ML-r2SCAN, of the electrons alone, at long wavelengths predicts that CaBiCS4 in P4/nnc has an optical birefringence of 0.276. ML-HSE06 predicts that Sr6LaRh(GdO3)6 in R-3 has an optical birefringence of 0.031. ML-r2SCAN and HSE06 predicts that ordered Sn0.5Si0.5F3 in R-3 has an optical birefringence of 0.017. ML-r2SCANh, of the electrons alone, at long wavelengths predicts that Ca5Si2RhO12 in Cmc21 has an optical birefringence of 0.197. ML-HSE06 gives Tl4Au2Se9 in Cmc21 an optical birefringence of 0.503. ML-PBEsol+U, on the structure from r2SCAN+U, of the electrons alone, at long wavelengths gives KTlTi2V2O10 in Pna21 an optical birefringence of 0.109. ML-r2SCAN and PBEsol+U predicts that RbMnAs3S6 in P31c has an optical birefringence of 0.606. ML-HSE06 gives Ca2BiAs3O10 in Pmc21 an optical birefringence of 0.054. ML-HSE06 gives Cs2TiBr5 in Pmm2 an optical birefringence of 0.040. ML-HSE06, on the structure from r2SCAN+U, of the electrons alone, at long wavelengths predicts that Ca2MgCuPb4O12 in C2/c has an optical birefringence of 0.125. ML-HSE06 predicts that ErAgSn in F-43m has an optical birefringence of 0.003. ML-HSE06 gives aluminium niobate in P-1 an optical birefringence of 0.102.